# Learned estimates of DFT results (not simulated directly)

ML-r2SCAN+rVV10 with HSE06 band edges predicts that Pd(001) on GeO2(100) (rutile structure) has an electron barrier of 0.01 eV.
ML-DFT (r2SCAN) predicts that a Mg3 Nd5 Sn1(11-22) slab (P63/mcm, no. 193) has a work function of 3.20 eV.
ML-DFT (r2SCAN) gives H2 Hf1 O3 (P21/c, no. 14) an electronic permittivity by r2SCAN of 3.62.
ML-r2SCAN+rVV10 predicts that Be1 C1 N2 (R3m, no. 160) has an estimated band gap of 2.70 eV.
ML-r2SCAN and r2SCAN+rVV10 predicts that Al1 Cd4 Ga7 Se16 (P21, no. 4) has an electronic permittivity of 6.46.
ML-r2SCAN with HSE06 band edges gives Ti on Ta's site in Sr2InTaO6 (C2/m) (in the growth that favours it most) (remark: further charges may be stable) a formation energy with Fermi level in mid gap of -0.30 eV.
ML-DFT (r2SCAN) gives Ac1 Cs1 S1 Se1 (R3m, no. 160) a mean electron effective mass of 0.55 m_e.
ML-DFT (r2SCAN) predicts that MgZnGa4Ir2Pd2 (I4mm) has a shear modulus of 52 GPa.
ML-HSEsol predicts that K6CoSe2S2 (P63mc) has a formation energy of -1.15 eV/atom.
ML-r2SCAN+rVV10 gives amorphous Al69Hf25Zr6 oxide (remark: a learned potential made the glass) a Young's modulus of 156 GPa.
ML-r2SCAN+rVV10 predicts that the Ni(111)/α-MoB-structured WB(112) interface (remark: this method failed a lab check) has a work of separation of 4.52 J/m².
ML-r2SCAN+rVV10 with HSE06 band edges gives the TmOI(001) (P4/nmm)/KNdTe2(10-14) (R-3m) interface (remark: 4f levels left out) a valence offset (film less substrate) of -2.15 eV.
ML-r2SCAN+rVV10 gives C8H3Cl3N2O2 (P-1, no. 2) an estimated band gap of 2.41 eV.
ML-DFT (r2SCAN) gives a Cu3 Ge2 Li1 O6(20-1) slab (C2/m, no. 12) a surface energy of 0.86 J/m2.
ML-r2SCAN+rVV10 with HSE06 band edges predicts that the TaSb2(001) (C2/m)/Ba3P4(110) (Fdd2) interface (remark: this method failed a lab check) has an electron barrier of 0.39 eV.
ML-r2SCAN with HSE06's shift gives aluminum-antimony-selenium glass (28 at.% Al, 35 at.% Sb and 37 at.% Se) (remark: a learned potential made the glass; this method failed a lab check) an estimated Tauc gap of 1.03 eV.
ML-r2SCAN+rVV10 predicts that In5 P3 S3 (Cm, no. 8) has a formation energy of -0.52 eV/atom.
ML-r2SCANh gives As2 Cs2 O5 (P1, no. 1) a static dielectric constant of 6.7.
ML-hybrid DFT (HSE06) predicts that a C14H20CoAgN4O12(-111) slab (P-1, no. 2) (from the bulk band edges) has an ionization energy of 6.14 eV.
ML-r2SCAN+U gives an Ag3 Al1 O4(102) slab (I-42m, no. 121) a surface energy of 0.74 J/m2.
ML-DFT (r2SCAN) gives Ag4 Bi1 In1 (F-43m, no. 216) a plasma frequency of 5.52 eV.
ML-DFT (r2SCAN) predicts that a Li1 S2 Tb1(11-23) slab (R-3m, no. 166) (from the bulk band edges) (remark: 4f levels left out) has an ionization energy of 5.46 eV.
ML-r2SCAN+rVV10 with HSE06 band edges predicts that CuZn(110) on ZnF2(100) (rutile structure) has an electron barrier of 1.31 eV.
ML-r2SCAN+rVV10 predicts that P63/mmc Pr(0001) on P21 HfZrO4(001) [ferroelectric hafnia (100)] (remark: this method failed a lab check) has a work of separation of 2.11 J/m².